Values estimated by a neural network for materials that may not exist

Mg3In2Se6 (space group R3, rhombohedral) by ML-DFT (r2SCAN) → low-frequency dielectric constant 8
Ba2CaLa6DyN3O21 (space group P-3, trigonal) by ML-DFT (r2SCAN) → low-frequency dielectric constant 18
LaSm3Dy4O14 (space group P2_1, monoclinic) by ML-DFT (r2SCAN) → low-frequency dielectric constant 18
BaScTe2F (space group P4/mmm, tetragonal) by ML-DFT (r2SCAN) → low-frequency dielectric constant 25
zirconium molybdate (ZrMo2O8) (space group P-3m1, trigonal) by ML-r2SCAN and r2SCAN+rVV10 → low-frequency dielectric constant 12
HoVS4O16 (space group Immm, orthorhombic) by ML-r2SCAN and HSE06 → low-frequency dielectric constant 9
BeS2 (space group Pa-3) by ML-hybrid DFT (HSE06) → low-frequency dielectric constant 13
HfSn7O16 (space group Immm, orthorhombic) by ML-hybrid DFT (HSE06) → low-frequency dielectric constant 13
BaAlTaO5 (space group P1) by ML-DFT (r2SCAN) → low-frequency dielectric constant 19
TlPrTe2 (space group R-3m, rhombohedral) by ML-r2SCAN and r2SCAN+rVV10 → low-frequency dielectric constant 21
VHP2O7 (space group P2_1, monoclinic) by ML-DFT (r2SCAN) → low-frequency dielectric constant 7
Ca4Al6O12Te (space group I-43m, cubic) by ML-DFT (r2SCAN) → low-frequency dielectric constant 8
Cr4Ti5GeO18 (space group P1, triclinic) by ML-r2SCAN+U, with HSE06's ε∞ → low-frequency dielectric constant 23
Li2FePuO6 (space group R3, rhombohedral) by ML-r2SCAN+U and HSE06 → low-frequency dielectric constant 22
Hg4P4Se3O9 (space group P2, monoclinic) by ML-r2SCAN and r2SCAN+rVV10 → low-frequency dielectric constant 9
Cd7AlP16 (space group P1) by ML-DFT (r2SCAN) → low-frequency dielectric constant 12
CaZrTeO6 (space group P-31c, trigonal) by ML-DFT (r2SCAN) → low-frequency dielectric constant 12
Mg4P6ON12 (space group I-43m, cubic) by ML-DFT (r2SCAN) → low-frequency dielectric constant 7
Ca5Hf2Ti3N10 (space group R-3, rhombohedral) by ML-DFT (r2SCAN) → low-frequency dielectric constant 96
Nb2(O3)(SeO4) (space group Pmn2_1, orthorhombic) by ML-r2SCAN+U and HSE06 → low-frequency dielectric constant 32
Al5SiW2O12 (space group R3m, rhombohedral) by ML-r2SCAN+U and HSE06 → low-frequency dielectric constant 9
ScIn2N3 (space group P-1, triclinic) by ML-DFT (r2SCAN) → low-frequency dielectric constant 18
SrPF10 (space group P2_1/c, monoclinic) by ML-r2SCAN+U+rVV10 and HSE06 → low-frequency dielectric constant 6.1
YAg2AsSe4 (space group P2/m, monoclinic) by ML-DFT (r2SCAN) → low-frequency dielectric constant 100
Cs4Ni3Pd3S8 (space group P6_3/m, hexagonal) by ML-r2SCAN+rVV10 and PBEsol → low-frequency dielectric constant 10
CsGdF4 (space group Cmcm, orthorhombic) by ML-DFT (r2SCAN) → low-frequency dielectric constant 7
CsCa2SbTe6 (space group R3m, rhombohedral) by ML-r2SCAN and r2SCAN+rVV10 → low-frequency dielectric constant 20
GaAl2Si2As3 (space group P6_3mc, hexagonal) by ML-DFT (r2SCAN) → low-frequency dielectric constant 11
Ba4La5S4NO8 (space group C2/m, monoclinic) by ML-DFT (r2SCAN) → low-frequency dielectric constant 20
MgZnSe2 (space group I-42d, tetragonal) by ML-DFT (r2SCAN) → low-frequency dielectric constant 8
TlCoF4 (space group P21/m) by ML-r2SCAN+U, with HSE06's ε∞ → low-frequency dielectric constant 14
CsFeF3 (space group Cmmm, orthorhombic) by ML-r2SCAN+U, with HSE06's ε∞ → low-frequency dielectric constant 8